Neural-network predictions for known or invented materials

When Sc6SnSe4 (#160) is calculated with ML-r2SCAN, quasi-harmonic to first order, the direction-averaged linear expansion coefficient α_L(300 K) computed with the r2SCAN functional is 13 10⁻⁶/K.
We ran ML-r2SCAN, quasi-harmonic to first order on HfZr2Ti3Zn2Ag4 (#1) and found that its direction-averaged linear expansion coefficient α_L(300 K) computed with the r2SCAN functional is 11 10⁻⁶/K.
When AuInHfO5 (P212121) is calculated with ML-r2SCAN meta-GGA, the α_V/3 at 300 K is 5 10⁻⁶/K.
We ran ML-r2SCAN, quasi-harmonic to first order on CuCd2GaS4 (I-42m) and found that its direction-averaged linear expansion coefficient α_L(300 K) computed with the r2SCAN functional is 8 10⁻⁶/K.
When Ho2Cr3Tc2C5 (#12) is calculated with ML-r2SCAN, quasi-harmonic to first order, the direction-averaged linear expansion coefficient α_L(300 K) computed with the r2SCAN functional is 6 10⁻⁶/K.
We ran ML-r2SCAN meta-GGA on Nb3Ga2Co (#213) and found that its α_V/3 at 300 K is 8 10⁻⁶/K.
We ran ML-r2SCAN, quasi-harmonic to first order on La18GaAg2SnRu6 (R-3m) and found that its direction-averaged linear expansion coefficient α_L(300 K) computed with the r2SCAN functional is 10 10⁻⁶/K.
We ran ML-r2SCAN meta-GGA on Hg2P2O7·2H2O (P-1) and found that its α_V/3 at 300 K is 13 10⁻⁶/K.